Machine-learning estimates, not calculations

{"formula": "tetragonal NbP(001) grown on orthorhombic SrZnO2(001)", "xc": "estimated r²SCAN+rVV10", "remark": "this method failed a lab check: work of separation", "work of separation W_sep [J m-2]": 2.32}
{"formula": "cubic YPt3(100) grown on TiSi2(001) (Fddd)", "xc": "estimated r²SCAN+rVV10", "work of separation W_sep [J m-2]": 4.64}
{"formula": "Fm-3m Cs2TeBr6(100) on I-4 ZnAl2Se4(100)", "xc": "estimated r²SCAN+rVV10", "work of separation W_sep [J m-2]": 0.14}
{"formula": "hexagonal Hf(10-10) grown on hexagonal Zr2InN(10-10)", "xc": "estimated r²SCAN+rVV10", "work of separation W_sep [J m-2]": 2.98}
{"formula": "hexagonal Na3As(0001) grown on rhombohedral Bi2Se3(0001)", "xc": "estimated r²SCAN+rVV10", "work of separation W_sep [J m-2]": 0.47}
{"formula": "rhombohedral KTbS2(10-14) grown on cubic Ge(110)", "xc": "estimated r²SCAN+rVV10", "work of separation W_sep [J m-2]": 0.64}
{"formula": "cubic Ti3AlN(111) grown on rhombohedral B6P(0001)", "xc": "estimated r²SCAN+rVV10", "remark": "this method failed a lab check: work of separation", "work of separation W_sep [J m-2]": 4.79}
{"formula": "rhombohedral Bi2Te3(0001) grown on cubic Na2O(111)", "xc": "estimated r²SCAN+rVV10", "work of separation W_sep [J m-2]": 0.33}
{"formula": "R3m NiS(11-20) on Pm-3m TbMg(100)", "xc": "estimated r²SCAN+rVV10", "work of separation W_sep [J m-2]": 3.79}
{"formula": "tetragonal Mo2N(100) grown on orthorhombic ZnSb(010)", "xc": "estimated r²SCAN+rVV10", "remark": "this method failed a lab check: work of separation", "work of separation W_sep [J m-2]": 1.83}
{"formula": "tetragonal PdHg(110) grown on cubic SrCl2(111)", "xc": "estimated r²SCAN+rVV10", "remark": "this method failed a lab check: work of separation", "work of separation W_sep [J m-2]": 0.34}
{"formula": "I4/mcm W5Si3(110) on Cmcm CaSO4(001)", "xc": "estimated r²SCAN+rVV10", "remark": "this method failed a lab check: work of separation", "work of separation W_sep [J m-2]": 0.69}
{"formula": "hexagonal RhTe(10-11) grown on orthorhombic BaSi2O5(100)", "xc": "estimated r²SCAN+rVV10", "remark": "this method failed a lab check: work of separation", "work of separation W_sep [J m-2]": 0.47}
{"formula": "cubic Pd3Sn(111) grown on tetragonal NbPd3(112)", "xc": "estimated r²SCAN+rVV10", "work of separation W_sep [J m-2]": 3.72}
{"formula": "hexagonal MnSb(10-10) grown on cubic Ge(110)", "xc": "estimated r²SCAN+rVV10", "remark": "this method failed a lab check: work of separation", "work of separation W_sep [J m-2]": 1.9}
{"formula": "Ni(111)/Sr-terminated SrHfO3(010) (orthorhombic perovskite structure)", "xc": "estimated r²SCAN+rVV10", "remark": "this method failed a lab check: a work of adhesion's change between two substrates", "work of separation W_sep [J m-2]": 1.33}